Machine-learning estimates, not calculations

Compound; Theory; Remark; Work of separation [J/m²]
TiRe(100) on a CuAl(001) substrate; ML-estimated r²SCAN+rVV10; -; 4.11
P4/mcc NbTe4(100) on Pm-3m SrTl(110); ML-estimated r²SCAN+rVV10; -; 1.14
Cr3Si(110) on a Pt2B(0001) substrate; ML-estimated r²SCAN+rVV10; -; 4.53
Y2Ge2O7(001) on a Ba2PbO4(001) substrate; ML-estimated r²SCAN+rVV10; -; 0.93
Pm-3m TiRe(100) on Pm-3m Na3OCl(100); ML-estimated r²SCAN+rVV10; this method failed a lab check: work of separation; 2.23
V2O5(001) on a SrBiO3(011) substrate; ML-estimated r²SCAN+rVV10; -; 0.72
LaCuO2(01-12) on a RbTmS2(10-14) substrate; ML-estimated r²SCAN+rVV10; -; 0.92
Immm V3B4(001) on Pm-3m LaMg(100); ML-estimated r²SCAN+rVV10; -; 2.43
Fm-3m LiBr(100) on R-3m LiRhO2(10-14); ML-estimated r²SCAN+rVV10; -; 0.72
Ta(110) on a Nb3Si2(100) substrate; ML-estimated r²SCAN+rVV10; -; 4.17
NiSi2(111) (fluorite type) covered by La(001); ML-estimated r²SCAN+rVV10; this method has passed no lab check, and failed one on pairs that react; 2.95
MgAg(100) on a HfS2(0001) substrate; ML-estimated r²SCAN+rVV10; this method failed a lab check: work of separation; 1.14
WB(001) on a LuMg(100) substrate; ML-estimated r²SCAN+rVV10; -; 3.54
P63/mmc Hf3Al3C5(0001) on Pm-3n V3Ge(111); ML-estimated r²SCAN+rVV10; -; 3.86
ScSi(010) on a PdGe(101) substrate; ML-estimated r²SCAN+rVV10; -; 2.35
Pb(001) on Mo-ended MoB2(0001) (rhombohedral MoB2 structure); ML-estimated r²SCAN+rVV10; this method has passed no lab check, and failed one on pairs that react; 2.36